A fitted model's guesses for materials that may not exist (not simulated directly).

With ML-r²SCAN, we obtain for Tl2GaAs [#166] a wavelength (dip in reflectance) of 548 nm.
With ML-r²SCAN, we obtain for LaIrAuZn [#160] a wavelength (dip in reflectance) of 530 nm.
Calculations on LaBaSc2Ca4 [#10] with ML-r²SCAN yield a wavelength (dip in reflectance) of 488 nm.
With ML-r²SCAN, we obtain for Sr2ZrPtAu [P4/nmm] a wavelength (dip in reflectance) of 438 nm.
Calculations on Hf3PdAl4 [#71] with ML-r²SCAN yield a wavelength (dip in reflectance) of 481 nm.
Calculations on CdSnAs2 (cadmium tin arsenide) [#115] with ML-r2SCAN+rVV10 yield a wavelength (dip in reflectance) of 546 nm.
Calculations on CrIn2Sn6Ir3Ru4 [Fm-3m] with ML-r²SCAN yield a wavelength (dip in reflectance) of 488 nm.
With ML-r²SCAN, we obtain for EuNi4B [#191] a wavelength (dip in reflectance) of 576 nm.
Calculations on Nb6FeNi7Ag2 [#12] with ML-r²SCAN yield a wavelength (dip in reflectance) of 506 nm.
Calculations on Ta2V2Sr [#139] with ML-r²SCAN yield a wavelength (dip in reflectance) of 501 nm.
Calculations on Ga9Pd2Zr [#123] with ML-r²SCAN yield a wavelength (dip in reflectance) of 560 nm.
Calculations on Ca2BiS [#166] with ML-r2SCAN+rVV10 yield a wavelength (dip in reflectance) of 446 nm.
Calculations on Hf8InSn7Ru16 [#46] with ML-r²SCAN yield a wavelength (dip in reflectance) of 498 nm.
With ML-r²SCAN, we obtain for La3In2Mg [#174] a wavelength (dip in reflectance) of 614 nm.
With ML-r²SCAN, we obtain for Hf3Al2N [#12] a wavelength (dip in reflectance) of 566 nm.
With ML-r²SCAN, we obtain for RhZnAl2 [#139] a wavelength (dip in reflectance) of 540 nm.
With ML-r²SCAN, we obtain for Rh3InBi2 [#6] a wavelength (dip in reflectance) of 441 nm.
Calculations on Ba7CaCd16Pd16 [I4/mmm] with ML-r²SCAN yield a wavelength (dip in reflectance) of 458 nm.
Calculations on Cd2GaAs [R-3m] with ML-r²SCAN yield a wavelength (dip in reflectance) of 509 nm.
With ML-r²SCAN, we obtain for Mo5Al4B20 [#22] a wavelength (dip in reflectance) of 504 nm.
With ML-r2SCAN+rVV10, we obtain for Ge4Se [#87] a wavelength (dip in reflectance) of 540 nm.
With ML-r²SCAN, we obtain for BaMgAu2In [#119] a wavelength (dip in reflectance) of 455 nm.
Calculations on ScAu2Zn2 [#139] with ML-r²SCAN yield a wavelength (dip in reflectance) of 465 nm.
Calculations on Fe7Co8Si16Ir [#187] with ML-r²SCAN yield a wavelength (dip in reflectance) of 515 nm.